{"formula": "BaCu2(VO4)2", "sg": "P2_1/c", "xc": "ML-r2SCAN and HSE06", "electronic part of the relative permittivity (εel)": 3.98}
{"formula": "BiAlCl6", "sg": "R3", "xc": "ML-DFT (r2SCAN)", "electronic part of the relative permittivity (εel)": 3.34}
{"formula": "La6Sc3Au3SeO11", "sg": "R-3m", "xc": "ML-hybrid DFT (HSE06)", "electronic part of the relative permittivity (εel)": 5.78}
{"formula": "InSbO3", "sg": "P-31c", "xc": "ML-r2SCAN and r2SCAN+rVV10", "electronic part of the relative permittivity (εel)": 4.21}
{"formula": "HfMn7O16", "sg": "P-43m", "xc": "ML-DFT (r2SCAN)", "electronic part of the relative permittivity (εel)": 7.79}
{"formula": "rubidium trimolybdate", "sg": "C2/c", "xc": "ML-DFT (r2SCAN)", "ε∞ (r2SCAN)": 3.01}
{"formula": "Y3ScGa12N16", "sg": "R3", "xc": "ML-DFT (r2SCAN)", "electronic part of the relative permittivity (εel)": 5.86}
{"formula": "K2SrNi(NO2)6", "sg": "P3_121", "xc": "ML-PBE0", "electronic part of the relative permittivity (εel)": 2.30}
{"formula": "TaI2Cl2", "sg": "Immm", "xc": "ML-hybrid DFT (HSE06)", "electronic part of the relative permittivity (εel)": 5.04}
{"formula": "Sr4ThO2(O2)4", "sg": "I4/m", "xc": "ML-hybrid DFT (HSE06)", "electronic part of the relative permittivity (εel)": 3.22}
{"formula": "RbZnBe3F9", "sg": "P-6c2", "xc": "ML-DFT (r2SCAN)", "electronic part of the relative permittivity (εel)": 1.88}
{"formula": "CeTi2O6", "sg": "C2/c", "xc": "ML-DFT (r2SCAN)", "electronic part of the relative permittivity (εel)": 6.26}
{"formula": "Ni(LuF4)F", "sg": "C2/c", "xc": "ML-DFT (r2SCAN)", "ε∞ (r2SCAN)": 2.37}
{"formula": "NaPtPaS3", "sg": "Pmm2", "xc": "ML-DFT (r2SCAN)", "electronic part of the relative permittivity (εel)": 9.8}
{"formula": "ScMoO4", "sg": "P2/c", "xc": "ML-hybrid DFT (HSE06)", "electronic part of the relative permittivity (εel)": 5.34}
{"formula": "CoCrO4H2", "sg": "R-3m", "xc": "ML-hybrid DFT (HSE06)", "electronic part of the relative permittivity (εel)": 4.35}
{"formula": "CuVO4", "sg": "Imma", "xc": "ML-r2SCAN+U and HSE06", "electronic part of the relative permittivity (εel)": 6.77}
{"formula": "LiLa2NbO6", "sg": "P2_1/c", "xc": "ML-DFT (r2SCAN)", "electronic part of the relative permittivity (εel)": 4.57}
{"formula": "Ga3CrTe6", "sg": "Cm", "xc": "ML-DFT (r2SCAN)", "ε∞ (r2SCAN)": 11.9}
{"formula": "Sr2ScGaS5", "sg": "Cmc2_1", "xc": "ML-DFT (r2SCAN)", "electronic part of the relative permittivity (εel)": 5.38}
{"formula": "Li2ErInSe4", "sg": "P3_121", "xc": "ML-DFT (r2SCAN)", "ε∞ (r2SCAN)": 5.93}
{"formula": "Ba2Ca2Cl3OF3", "sg": "C2/c", "xc": "ML-DFT (r2SCAN)", "ε∞ (r2SCAN)": 2.75}
{"formula": "HfAlCu2NiNO5", "sg": "P-4", "xc": "ML-DFT (r2SCAN)", "ε∞ (r2SCAN)": 5.94}
{"formula": "Ca3Ti2O7", "sg": "P212121", "xc": "ML-hybrid DFT (HSE06)", "electronic part of the relative permittivity (εel)": 4.38}
{"formula": "SnSeO4", "sg": "Pnma", "xc": "ML-r2SCAN and r2SCAN+rVV10", "electronic part of the relative permittivity (εel)": 3.66}
{"formula": "Tl3UBr2Cl6", "sg": "C2/m", "xc": "ML-DFT (r2SCAN)", "ε∞ (r2SCAN)": 3.91}
{"formula": "Ba7Ti7Zn8TeSe28", "sg": "P2_1/m", "xc": "ML-hybrid DFT (HSE06)", "electronic part of the relative permittivity (εel)": 6.62}
{"formula": "CaCr2PdPb2F14", "sg": "P21/c", "xc": "ML-r2SCAN+U and HSE06", "electronic part of the relative permittivity (εel)": 2.74}
{"formula": "Li2YScC2", "sg": "F-43m", "xc": "ML-DFT (r2SCAN)", "electronic part of the relative permittivity (εel)": 11.3}
{"formula": "YAg4Br2F5", "sg": "P-1", "xc": "ML-r2SCAN and HSE06", "electronic part of the relative permittivity (εel)": 3.31}
{"formula": "Ga2SnTe4", "sg": "I4", "xc": "ML-DFT (r2SCAN)", "electronic part of the relative permittivity (εel)": 12.8}
{"formula": "Ba3Al2As4", "sg": "Pnma", "xc": "ML-HSEsol", "electronic part of the relative permittivity (εel)": 8.4}